Rough figures, taken from calculations and perturbed at random.

System: a missing oxygen atom neighboring a tantalum-for-zirconium substitution in monoclinic O2Zr; functional: approximate PBE0; transition level ε(3+/2+) measured from the VBM: 3.87 eV.
The approximate PBE0 functional places the transition level ε(0/-) measured from the VBM for Li on Zn's site next to Li on Zn's site in wurtzite ZnO (P63mc) at about 0.19 eV.
Here the transition level ε(-/2-) measured from the VBM for a titanium-for-silicon substitution in β-N4Si3 is given by approximate HSE06 as about 5.71 eV.
Question: For a missing germanium atom neighboring a hafnium-for-germanium substitution in hexagonal GeO2 (remark: the host may rearrange around Hf_Ge–v_Ge(+1)), what is the transition level ε(+/0) measured from the VBM in approximate r²SCAN? Answer: -0.8 eV.
The table lists the approximate HSE06 transition level ε(2+/+) measured from the VBM for a germanium-for-yttrium substitution neighboring an aluminum-for-yttrium substitution in cubic O3Y2 as 0.9 eV.
With exchange and correlation described by approximate PBE0, the transition level ε(0/-) measured from the VBM for a silicon-for-aluminum substitution neighboring a scandium-for-aluminum substitution in aluminum nitride (AlN) is about 5.8 eV.
